Please note that all values here are machine-learned estimates of the indicated method's results, not actual calculations or measurements. Some random noise has been added.

Estimated HSE06 hybrid DFT binding energy (positive if they attract) (between neutral defects) for O_N–H_N in beta-silicon nitride: 2.88 eV.
For the yttrium–vacancy complex (Y_Zn–Va_Te) in zinc telluride, the estimated HSE06 hybrid DFT binding energy Eb (neutral pair from neutral constituents, isolated defects minus complex) is 0.6 eV.
With estimated HSE06 hybrid DFT, the binding energy (positive if they attract) (between neutral defects) for a titanium–tin defect pair (Ti_Hf–Sn_Hf) in hafnon (HfSiO4) is 0.8 eV.
In this work, the binding energy (positive if they attract) (between neutral defects) for Au on Si's site next to interstitial Ag in Si2N2O (Cmc21) at the estimated HSE06 hybrid DFT level is about 4.56 eV.
The estimated HSE06 hybrid DFT number for the binding energy of the complex (neutral pair from neutral constituents, positive means attraction) of Li on Hf's site next to interstitial W in monoclinic HfO2 (P21/c) is 9.21 eV.
